According to ML-r²SCAN+rVV10, Cs3CaCd2Cl9 (P-3m1) has an effective mass of holes of 1.6 m_0.
At the ML-r²SCAN+rVV10 level, TcBr4 (Pbca) shows an effective mass of holes of 9 m_0.
At the ML-r²SCAN, without spin-orbit coupling, averaged at 300 K, over all directions level, Sr2BeHfS5 (Cmc21) shows an average hole effective mass of 1.1 m_0.
At the ML-r²SCAN+rVV10 level, C15H14P2O3 (C2/c) shows an effective mass of holes of 9 m_0.
At the ML-r2SCAN level, Sr4Hf2Ti5SiO20 (Pcca) shows an effective mass of holes of 5 m_0.
According to ML-r²SCAN+rVV10, TlSrSeCl (R3m) has an effective mass of holes of 0.8 m_0.
According to ML-r²SCAN+rVV10, Rb4WS5 (P2_1/m) has an effective mass of holes of 3 m_0.
At the ML-r2SCAN level, Pb4As6N12S (I-43m) shows an effective mass of holes of 2.5 m_0.
At the ML-r²SCAN+rVV10 level, C10H14Cl2CoAs2O2 (P-1) shows an effective mass of holes of 21 m_0.
According to ML-r2SCAN, K2Ba3PtSO9 (P2_1) has an effective mass of holes of 13 m_0.
At the ML-r²SCAN+U level, TiVO4 (Cm) shows an effective mass of holes of 4 m_0.
According to ML-HSE06 with spin-orbit coupling where it matters, averaged at 300 K, over all directions, Rb3MoN3 (Cmcm) has an average effective mass of holes with the HSE06 hybrid functional of 2.5 m_0.
According to ML-r2SCAN, Cs2U3RuO12 (P4/mbm) has an effective mass of holes of 4 m_0.
According to ML-r2SCAN, Sr5Ca5Nb3V3O24F2 (P6_3/m) has an effective mass of holes of 11 m_0.
According to ML-r2SCAN, KCr3AsO6 (Pbcm) has an effective mass of holes of 18 m_0.
At the ML-r²SCAN+rVV10 level, MnPtO4 (C2/m) shows an effective mass of holes of 3.1 m_0.